Compound & Symmetry & Method & Bare intraband plasma frequency ħω_p [eV] \\
\hline
OSb$_{3}$Ti$_{5}$ & P6$_{3}$/mcm, #193 & ML-DFT-r2SCAN & 2.33 \\
Sr4BiZn2Al & R-3m & ML-DFT-r2SCAN & 2.71 \\
As$_{2}$BaRh$_{3}$ & C2/m, #12 & ML-DFT-r2SCAN & 2.46 \\
Au$_{3}$OSi & Pmn2$_{1}$, #31 & ML-DFT-r2SCAN & 3.82 \\
LaCu4Al6 & P-6m2 & ML-DFT-r2SCAN & 4.48 \\
AlFe$_{3}$Ni$_{5}$ & Cmmm, #65 & ML-DFT-r2SCAN & 5.32 \\
Y3TaPd2AuN3 & I4/mmm & ML-DFT-r2SCAN & 3.78 \\
Mg$_{2}$Ni$_{3}$Zn$_{2}$ & R$\bar{3}$m, #166 & ML-DFT-r2SCAN & 5.12 \\
GaNiScSi$_{2}$ & I$\bar{4}$m2, #119 & ML-DFT-r2SCAN & 3.76 \\
SrZn4SnP2 & P4/mmm & ML-DFT-r2SCAN & 2.54 \\
Sc2RuSi2 & P4/mbm & ML-DFT-r2SCAN & 3.22 \\
Zn4Ge2P & Fd-3m & ML-DFT-r2SCAN & 3.80 \\
Au$_{6}$CaGa$_{3}$ & P1, #1 & ML-DFT-r2SCAN & 4.37 \\
As$_{2}$Ba$_{4}$PS & P2/m, #10 & ML-r²SCAN+rVV10 & 1.78 \\
Zr5Ga6Cu6GeIr & P2/m & ML-DFT-r2SCAN & 2.79 \\
Ag$_{2}$PdPt & P4/mmm, #123 & ML-DFT-r2SCAN & 6.68 \\